Values estimated by a neural network for real and hypothetical materials (not simulated directly)

Calculations on In0.5Al0.5As/InAs on In0.375Ga0.625As(110) with ML-HSE06+SOC (remark: this method failed a lab check) yield a valence band offset of In₀.₅Al₀.₅As with respect to InAs of -0.5 eV.
Calculations on AlAs0.0625P0.9375/AlAs0.3125P0.6875 on GaAs(001) with ML-HSE06+SOC (remark: this method failed a lab check) yield a valence band offset of AlAs₀.₀₆₂₅P₀.₉₃₇₅ with respect to AlAs₀.₃₁₂₅P₀.₆₈₇₅ of -0.1 eV.
With ML-HSE06+SOC, we obtain for In0.6875Ga0.3125As0.875Sb0.125/In0.1875Al0.8125P0.25Sb0.75 on InAs(001) (remark: this method failed a lab check) a valence band offset of In₀.₆₈₇₅Ga₀.₃₁₂₅As₀.₈₇₅Sb₀.₁₂₅ with respect to In₀.₁₈₇₅Al₀.₈₁₂₅P₀.₂₅Sb₀.₇₅ of 0.0 eV.
With ML-HSE06+SOC, we obtain for the interface of In₀.₁₂₅Al₀.₁₂₅Ga₀.₇₅P with In₀.₃₇₅Al₀.₆₂₅As₀.₅₆₂₅Sb₀.₄₃₇₅, pseudomorphic on GaAs(001) (remark: this method failed a lab check) a valence band offset of In₀.₁₂₅Al₀.₁₂₅Ga₀.₇₅P with respect to In₀.₃₇₅Al₀.₆₂₅As₀.₅₆₂₅Sb₀.₄₃₇₅ of -0.9 eV.
Calculations on the interface of InP with Al₀.₇₅Ga₀.₂₅As₀.₅Sb₀.₅, pseudomorphic on AlSb(110) with ML-HSE06+SOC (remark: this method failed a lab check) yield a valence band offset of InP with respect to Al₀.₇₅Ga₀.₂₅As₀.₅Sb₀.₅ of -0.4 eV.
With ML-HSE06+SOC, we obtain for Si0.15625Ge0.75Sn0.09375/Ge on Ge(110) (remark: this method failed a lab check) a valence band offset of Si₀.₁₅₆₂₅Ge₀.₇₅Sn₀.₀₉₃₇₅ with respect to Ge of 0.1 eV.
Calculations on In0.5Al0.0625Ga0.4375As/In0.625Al0.375As on InP(001) with ML-HSE06+SOC (remark: this method failed a lab check) yield a valence band offset of In₀.₅Al₀.₀₆₂₅Ga₀.₄₃₇₅As with respect to In₀.₆₂₅Al₀.₃₇₅As of 0.1 eV.
Calculations on Zn0.1875Mg0.8125S/Al0.375Ga0.625As0.8125P0.125Sb0.0625 on Al0.25Ga0.75P(110) with ML-HSE06+SOC (remark: this method failed a lab check) yield a valence band offset of Zn₀.₁₈₇₅Mg₀.₈₁₂₅S with respect to Al₀.₃₇₅Ga₀.₆₂₅As₀.₈₁₂₅P₀.₁₂₅Sb₀.₀₆₂₅ of -2.5 eV.
With ML-HSE06+SOC, we obtain for GaAs0.5Sb0.5/In0.125Al0.875As0.125P0.875 on InP(001) (remark: this method failed a lab check) a valence band offset of GaAs₀.₅Sb₀.₅ with respect to In₀.₁₂₅Al₀.₈₇₅As₀.₁₂₅P₀.₈₇₅ of 0.9 eV.
With ML-HSE06+SOC, we obtain for the interface of AlGaN (37.5% Al) with In₀.₀₆₂₅Al₀.₈₁₂₅Ga₀.₁₂₅N, pseudomorphic on Al₀.₆₂₅Ga₀.₃₇₅N(0001) (remark: this method failed a lab check) a valence band offset of Al₀.₃₇₅Ga₀.₆₂₅N with respect to In₀.₀₆₂₅Al₀.₈₁₂₅Ga₀.₁₂₅N of 0.2 eV.
With ML-HSE06+SOC, we obtain for the interface of In₀.₆₈₇₅Ga₀.₃₁₂₅As₀.₅P₀.₅ with InGaAs (31.25% In), pseudomorphic on InP(001) (remark: this method failed a lab check) a valence band offset of In₀.₆₈₇₅Ga₀.₃₁₂₅As₀.₅P₀.₅ with respect to In₀.₃₁₂₅Ga₀.₆₈₇₅As of -0.2 eV.
With ML-HSE06+SOC, we obtain for the interface of InGaAs (12.5% In) with GaAsP (50% P), pseudomorphic on AlAs(001) (remark: this method failed a lab check) a valence band offset of In₀.₁₂₅Ga₀.₈₇₅As with respect to GaAs₀.₅P₀.₅ of 0.2 eV.
Calculations on the interface of In₀.₀₆₂₅Ga₀.₉₃₇₅As₀.₇₅P₀.₂₅ with InAlAs (37.5% In), pseudomorphic on InP(001) with ML-HSE06+SOC (remark: this method failed a lab check) yield a valence band offset of In₀.₀₆₂₅Ga₀.₉₃₇₅As₀.₇₅P₀.₂₅ with respect to In₀.₃₇₅Al₀.₆₂₅As of 0.4 eV.
With ML-HSE06+SOC, we obtain for Zn0.6875Cd0.3125Se/In0.125Ga0.875As0.8125P0.1875 on Si0.5Ge0.5(001) (remark: this method failed a lab check) a valence band offset of Zn₀.₆₈₇₅Cd₀.₃₁₂₅Se with respect to In₀.₁₂₅Ga₀.₈₇₅As₀.₈₁₂₅P₀.₁₈₇₅ of -0.7 eV.
Calculations on the interface of InAlSb (25% In) with InAs, pseudomorphic on In₀.₁₈₇₅Ga₀.₈₁₂₅Sb(001) with ML-HSE06+SOC (remark: this method failed a lab check) yield a valence band offset of In₀.₂₅Al₀.₇₅Sb with respect to InAs of 0.2 eV.
With ML-HSE06+SOC, we obtain for the interface of MgSSe (75% Se) with In₀.₃₁₂₅Al₀.₆₈₇₅As₀.₉₃₇₅P₀.₀₆₂₅, pseudomorphic on InP(001) (remark: this method failed a lab check) a valence band offset of MgS₀.₂₅Se₀.₇₅ with respect to In₀.₃₁₂₅Al₀.₆₈₇₅As₀.₉₃₇₅P₀.₀₆₂₅ of -1.7 eV.